Output of a DFT surrogate for real and hypothetical materials (not first-principles results).

ML-r²SCAN run on NbMoPt2 [P4/mmm] finished: plasma frequency = 6.02 eV
ML-HSE06 + SOC run on AlAsP (P content 25%)/AlInP (Al content 43.75%) heterojunction on a (001) GaP substrate (remark: this method failed a lab check) finished: electron barrier from the first layer into the second = 0.10 eV
ML-r2SCAN+rVV10 run on amorphous zirconium titanium tantalum lutetium oxide (Ti/(Zr+Ti+Ta+Lu) = 0.27, Ta/(Zr+Ti+Ta+Lu) = 0.17, Lu/(Zr+Ti+Ta+Lu) = 0.04) (remark: a learned potential made the glass) finished: Young's modulus = 125 GPa
ML-r2SCAN+rVV10 run on GeV₂Se₄S₂ [P3m1] finished: energy of formation = -0.68 eV per atom
ML-r²SCAN run on La3BaB5 [Fdd2], neutral Ba vacancy, Ba-rich finished: defect formation energy = 1.27 eV
ML-r2SCANh run on GaPtAgO₄ [Imma] finished: estimated band gap = 1.95 eV
ML-r²SCAN run on HfPd₃ contact to In₂AsP (001) finished: interface energy = 1.03 J/m²
ML-r2SCAN+rVV10 run on 1L α-In₂Se₃ (octahedral In down) supported on In (101) finished: unrelaxed work of separation = 0.54 J/m²